Estimated by a model fitted to DFT

| Formula | Symmetry | System | Method | Remark | Result |
|---|---|---|---|---|---|
| HfZrO4 | Pc | Li_i-Sc_Hf complex, ordered arrangement of the alloy atoms | ML-predicted DFT-HSE06 | shallow levels aren't counted | transition level above valence band (0/-2) 5.44 eV |
| rutile (TiO2) | - | Nb_Ti-Ag_Ti complex | surrogate DFT-HSE06 | shallow levels aren't counted | transition level above valence band (+1/0) 0.54 eV |